tetragonal ordered AlP0.5As0.5 (#122), at 300 K
functional: ML-r²SCAN+rVV10
median lifetime of the phonons responsible for heat conduction: 106 ps